Neural-network predictions (not simulated directly)

When cubic HfN(100) on a rhombohedral Ga7Te10(01-12) substrate is calculated with ML-r2SCAN+rVV10 with HSE06 band edges (remark: this method failed a lab check), the n-type barrier height is 0.8 eV.
We ran ML-r2SCAN+rVV10 with HSE06 band edges on cubic V3Sb(100) on a cubic Ge(110) substrate (remark: this method failed a lab check) and found that its n-type barrier height is 0.7 eV.
We ran ML-r2SCAN+rVV10 with HSE06 band edges on hexagonal AuSn(0001) on an α-B6O(0001) substrate, lattice match 3 (remark: this method failed a lab check) and found that its n-type barrier height is 0.4 eV.
We ran ML-r2SCAN+rVV10 with HSE06 band edges on cubic Ca(110) on a trirutile MgSb2O6(100) substrate (remark: this method failed a lab check) and found that its n-type barrier height is -0.4 eV.
When hexagonal Co(0001) on a tetragonal AgYTe2(100) substrate, lattice match 3 is calculated with ML-r2SCAN+rVV10 with HSE06 band edges (remark: this method failed a lab check), the n-type barrier height is 0.9 eV.
When tetragonal MoO2(100) on a trigonal PtS2(0001) substrate is calculated with ML-r2SCAN+rVV10 with HSE06 band edges (remark: this method failed a lab check), the n-type barrier height is 1.0 eV.
When monoclinic Ta6S(001) on a tetragonal BaHfN2(001) substrate, lattice match 2 is calculated with ML-r2SCAN+rVV10 with HSE06 band edges (remark: this method failed a lab check), the n-type barrier height is 0.0 eV.
When cubic CoSi(100) on a rhombohedral Ga2O3(01-12) substrate is calculated with ML-r2SCAN+rVV10 with HSE06 band edges (remark: this method failed a lab check), the n-type barrier height is 1.1 eV.
We ran ML-r2SCAN+rVV10 with HSE06 band edges on P63/mmc Ti2AlC(0001) on Pnma TaVO5(100) (remark: this method failed a lab check) and found that its n-type barrier height is 0.1 eV.
When face-centered cubic Ag(110) on a cubic SrTe(100) substrate is calculated with ML-r2SCAN+rVV10 with HSE06 band edges (remark: this method failed a lab check), the n-type barrier height is 0.7 eV.
We ran ML-r2SCAN+rVV10 with HSE06 band edges on cubic TiN(100) on an orthorhombic P(010) substrate (remark: this method failed a lab check) and found that its n-type barrier height is 0.1 eV.
When I41/amd YSi2(001) on P-1 In4Sn3O12(001) is calculated with ML-r2SCAN+rVV10 with HSE06 band edges (remark: this method failed a lab check), the n-type barrier height is -0.6 eV.
When TiSi2(111) (Fddd) on a trigonal BaMg2As2(10-11) substrate is calculated with ML-r2SCAN+rVV10 with HSE06 band edges (remark: this method failed a lab check), the n-type barrier height is 0.7 eV.
When cubic RuAl(100) on a cubic MgSe(100) substrate is calculated with ML-r2SCAN+rVV10 with HSE06 band edges (remark: this method failed a lab check), the n-type barrier height is 0.4 eV.
When hexagonal Cr2AlC(0001) on a tetragonal PbTiO3(100) substrate is calculated with ML-r2SCAN+rVV10 with HSE06 band edges (remark: this method failed a lab check), the n-type barrier height is 0.3 eV.
When rhombohedral Ni3C(01-12) on a rhombohedral RbLuS2(10-14) substrate is calculated with ML-r2SCAN+rVV10 with HSE06 band edges (remark: this method failed a lab check), the n-type barrier height is 1.0 eV.
When hexagonal NiSb(10-11) on a cuprite Cu2O(110) substrate is calculated with ML-r2SCAN+rVV10 with HSE06 band edges (remark: this method failed a lab check), the n-type barrier height is 0.9 eV.
We ran ML-r2SCAN+rVV10 with HSE06 band edges on P-3m1 ZrTe2(0001) on P63/mmc K3As(0001), fit 2 (remark: this method failed a lab check) and found that its n-type barrier height is 0.4 eV.
We ran ML-r2SCAN+rVV10 with HSE06 band edges on L12 VRh3(110) on a tetragonal Ag2BaGeS4(001) substrate (remark: this method failed a lab check) and found that its n-type barrier height is 1.0 eV.
When C2/m Ni3Sn4(20-1) on P21/c ZrO2(11-1) is calculated with ML-r2SCAN+rVV10 with HSE06 band edges (remark: this method failed a lab check), the n-type barrier height is 1.4 eV.
When α-Al(111) on a rhombohedral AlF3(10-11) substrate is calculated with ML-r2SCAN+rVV10 with HSE06 band edges (remark: this method failed a lab check), the n-type barrier height is 2.8 eV.
When cubic HfC(100) on a monoclinic ScNbO4(010) substrate is calculated with ML-r2SCAN+rVV10 with HSE06 band edges (remark: this method failed a lab check), the n-type barrier height is 1.1 eV.
When tetragonal Nb5Si3(110) on a hexagonal AlN(10-10) substrate is calculated with ML-r2SCAN+rVV10 with HSE06 band edges (remark: this method failed a lab check), the n-type barrier height is 2.5 eV.
When Fm-3m Au(100) on P3m1 CuScS2(11-20) is calculated with ML-r2SCAN+rVV10 with HSE06 band edges (remark: this method failed a lab check), the n-type barrier height is 0.9 eV.